These calculated values have been blurred a little, so none is exact

HfZrO4 (space group Pc), Al on Zr's site next to W on Hf's site, an ordered alloy; approximate HSE06 hybrid DFT; (+/2+) CTL above the VBM 0.61 eV
bcc Nb (space group Im-3m, #229), vacancy-assisted diffusion of substitutional silicon on niobium sites; approximate r2SCAN meta-GGA; migration barrier for 3D diffusion 1.17 eV
monoclinic Ga₂O₃, molybdenum atom occupying a gallium lattice site (Mo_Ga); approximate HSE06 hybrid DFT; (+/2+) CTL above the VBM 2.12 eV
InGaZnO4 (space group P2/m), Mg on Zn's site next to a vacancy of In, an ordered alloy; approximate HSE06 hybrid DFT (remark: Mg_Zn–v_In(-2) can rearrange into a lower defect; Mg_Zn–v_In can rearrange into a lower defect); pair binding energy (positive = bound) for Fermi energy at mid-gap -0.34 eV
diamond cubic Si, sulfur-gold pair (S_Si–Au_Si); approximate HSE06 hybrid DFT; (-/0) CTL above the VBM 1.02 eV
bixbyite In2O3 (space group Ia-3), Hf on In's site next to Zr on In's site; approximate HSE06 hybrid DFT; pair binding energy (positive = bound) for Hf_In⁺ + Zr_In⁺ -> (Hf_In-Zr_In)²⁺ -0.55 eV
wurtzite GaN (space group P6₃mc, #186), lithium-boron pair (Li_Ga–B_Ga); approximate HSE06 hybrid DFT (remark: the host may rearrange around B_Ga–Li_Ga(+1)); pair binding energy (positive = bound) for B_Ga⁰ + Li_Ga⁺ -> (B_Ga-Li_Ga)⁺ 0.84 eV
wurtzite AlN (space group P63mc), S on N's site next to a vacancy of N; approximate HSE06 hybrid DFT; (+/2+) CTL above the VBM 3.71 eV
monoclinic HfO₂, vacancy-calcium pair (V_O–Ca_Hf); approximate HSE06 hybrid DFT; (-/0) CTL below the CBM 1.87 eV
garnet Y₃Al₅O₁₂ (space group Ia-3d, #230), Siᵢ diffusion, 4+ charge state; approximate r2SCAN meta-GGA; migration barrier for 3D diffusion 2.44 eV
zincblende GaAs, oxygen-arsenic pair (O_As–As_Ga); approximate HSE06 hybrid DFT; (-/+) CTL above the VBM 1.12 eV
monoclinic ZrO₂ (space group P2₁/c, #14), hydrogen-calcium pair (Hᵢ–Ca_Zr); approximate HSE06 hybrid DFT (remark: the host may rearrange around Ca_Zr(0)); pair binding energy (positive = bound) for neutral pair from neutral constituents 3.82 eV
rocksalt ZrN (space group Fm-3m, #225), vacancy-assisted diffusion of substitutional germanium on zirconium sites; approximate r2SCAN meta-GGA; migration barrier for 3D diffusion 3.1 eV
α-Al₂O₃, lanthanum-carbon pair (La_Al–C_Al); approximate HSE06 hybrid DFT (remark: C_Al–La_Al(-3) has rearranged away from the named sites); (3-/2-) CTL above the VBM 6.3 eV
4H-SiC, pair made of the carbon self-interstitial and a vanadium atom occupying a silicon lattice site; approximate HSE06 hybrid DFT; pair binding energy (positive = bound) for vanadium_Si⁻ + Cᵢ⁰ -> (vanadium_Si-Cᵢ)⁻ 2.1 eV
bulk 2H-WS₂ (space group P6₃/mmc, #194), Feᵢ diffusion, 1+ charge state, unpaired electrons: 3; approximate HSE06 hybrid DFT; E_m in the (0 0 1) plane 0.67 eV
anatase TiO₂, niobium-fluorine pair (Nb_Ti–F_O); approximate HSE06 hybrid DFT; pair binding energy (positive = bound) for F_O⁺ + Nb_Ti⁺ -> (F_O-Nb_Ti)²⁺ -0.31 eV
bulk 2H-WSe₂ (space group P6₃/mmc, #194), Heᵢ diffusion, neutral charge state; approximate r2SCAN meta-GGA; E_m in the (0 0 1) plane 1.33 eV
molybdenite (MoS₂) (space group P6₃/mmc, #194), vacancy-nitrogen pair (V_S–N_S); approximate HSE06 hybrid DFT; (0/+) CTL above the VBM 0.07 eV
bixbyite Y₂O₃ (space group Ia-3, #206), Alᵢ diffusion, 1+ charge state; approximate r2SCAN meta-GGA; migration barrier for 3D diffusion 0.86 eV
wurtzite ZnO (space group P6₃mc, #186), vacancy-silicon pair (V_Zn–Si_Zn); approximate HSE06 hybrid DFT; pair binding energy (positive = bound) for Fermi energy at the valence band edge 0.99 eV
zincblende ZnS (space group F-43m, #216), Tiᵢ diffusion, 1+ charge state, unpaired electrons: 3; approximate HSE06 hybrid DFT (remark: If the spin changes on the way, to 1 unpaired electrons, the barrier in r2SCAN could be as low as 1.22 eV; If the spin changes on the way, to 1 unpaired electrons, the barrier in HSE06 could be as low as 1.34 eV); migration barrier for 3D diffusion 1.02 eV
rutile SnO₂, niobium-gallium pair (Nb_Sn–Ga_Sn); approximate HSE06 hybrid DFT; pair binding energy (positive = bound) for neutral pair from neutral constituents 2.82 eV
hexagonal BN (space group P6₃/mmc, #194), Ptᵢ diffusion, neutral charge state; approximate r2SCAN meta-GGA; E_m in the (0 0 1) plane 0.21 eV